Estimates for ideal, clean interfaces

formula, theory, remark, result
Sr (10-11)/NiSi (001), estimated r2SCAN+rVV10, -, interface separation energy 2.1 J/m²
Rb2S (110)/MnF2 (100), estimated r2SCAN+rVV10, -, interface separation energy 0.74 J/m²
TaRu (101)/TbVO4 (100), estimated r2SCAN+rVV10, this method failed a lab check: work of separation, interface separation energy 2.04 J/m²
I4/mmm Gd2BiO2(001) on Fd-3m Co3O4(100), estimated r2SCAN+rVV10, this method failed a lab check: work of separation, interface separation energy 4.85 J/m²
Nb3S4 (11-20)/MgAu (100), estimated r2SCAN+rVV10, -, interface separation energy 1.37 J/m²
LiOH (001)/Sr2SnS4 (010), estimated r2SCAN+rVV10, -, interface separation energy 0.47 J/m²
film of Ag (001) on Al-ended LiAlO2 (101) (γ-LiAlO2 structure), estimated r2SCAN+rVV10, this method failed a lab check: a work of adhesion's change between two substrates, work of interfacial separation per unit area 0.89 J/m²
Fm-3m CaF2(111) on I4/mmm Sr2ZnN2(001), estimated r2SCAN+rVV10, -, interface separation energy 0.43 J/m²
P63/mmc Cd(10-10) on C2/m Al2O3(100), estimated r2SCAN+rVV10, this method failed a lab check: work of separation, interface separation energy 0.44 J/m²
ZnSnAs2 (110)/ZnCr2O4 (110), estimated r2SCAN+rVV10, -, interface separation energy 1.3 J/m²
HfRu (100)/Y2BiO2 (101), estimated r2SCAN+rVV10, -, interface separation energy 2.18 J/m²
In (001)/FeSi (100), estimated r2SCAN+rVV10, this method failed a lab check: work of separation, interface separation energy 2.25 J/m²
LiAlSi (110)/GaAs (100), estimated r2SCAN+rVV10, -, interface separation energy 1.16 J/m²
Ni (110)/Ni3Se2 (01-12), estimated r2SCAN+rVV10, -, interface separation energy 3.4 J/m²
ZrN (100)/Na2PtO2 (010), estimated r2SCAN+rVV10, this method failed a lab check: work of separation, interface separation energy 1.73 J/m²
YbSi2 (11-21)/ZrC (100), estimated r2SCAN+rVV10, -, interface separation energy 2.3 J/m²
TiRu (100)/HfTe3 (001), estimated r2SCAN+rVV10, -, interface separation energy 2.27 J/m²
ScPt3 (111)/LaRh2 (111), estimated r2SCAN+rVV10, -, interface separation energy 3.61 J/m²
TiB (101)/TaNi2 (112), estimated r2SCAN+rVV10, -, interface separation energy 5.05 J/m²
Ti2C (110)/LaOCl (001), estimated r2SCAN+rVV10, this method failed a lab check: work of separation, interface separation energy 0.85 J/m²
TiAlN2 (001) [rock salt (100)]/BaZnO2 (01-12), estimated r2SCAN+rVV10, this method failed a lab check: work of separation, interface separation energy 2.01 J/m²
Pt2Si (100)/Rh (110), estimated r2SCAN+rVV10, -, interface separation energy 3.64 J/m²
NiS (11-20)/Ti2O (01-11), estimated r2SCAN+rVV10, -, interface separation energy 3.02 J/m²
HgIn (01-12)/hexagonal NbN (10-10), estimated r2SCAN+rVV10, -, interface separation energy 1.08 J/m²